Estimates, from a fitted model

For each compound: ML-estimated electron affinity [eV]; ML-estimated bulk modulus [GPa]; ML-estimated volume per atom [Å³]; ML-estimated total thermal conductivity [W/(m K)]; ML-estimated static dielectric constant
Ca3InMg6Sb7 3.05, 40.3, 28.3, 2.0, 18.1
SnH5I3SN2 3.85, 12.4, 20.7, 1.1, 7.3
BaTe2O5 1.99, 36.5, 17.56, 1.4, 16.6
Cu2O4SnSr 3.14, 92, 14.54, 3.0, 10.3
Al2ClH5N6PbS 3.13, 29.5, 12.97, 1.7, 8.5
CsLi2Sb 1.69, 16.5, 30.4, 1.8, 12.7
C0.96N0.04 2.84, 125, 8.88, 110, 6.2